Surrogate-model predictions for possibly hypothetical materials (not simulated directly):

We ran ML-r2SCAN meta-GGA on Sc2N3 in C2/m and found that its electronic permittivity by r2SCAN is 9.7.
When Cs2TeO2F4 in C2/m is calculated with ML-HSE06 hybrid DFT, the electronic permittivity is 2.29.